Rough figures, taken from calculations and perturbed at random

Q: What does approximate HSE06 give for a nearest-neighbor pair of Si on the Hf site and Mg replacing a Hf atom in monoclinic HfO2 (P21/c) (remark: some electrons of Mg_Hf–Si_Hf(-3) may be the host's own)?
A: The binding energy of the complex formed via Mg_Hf(-2) + Si_Hf(-1) → Mg_Hf–Si_Hf(-3) is 0.24 eV.

Task: estimate the approximate HSE06 result for Zn substituting for Sn beside Ta at a Sn site in rutile SnO2 (P42/mnm).
Answer: pair binding energy at total charge -1 1.45 eV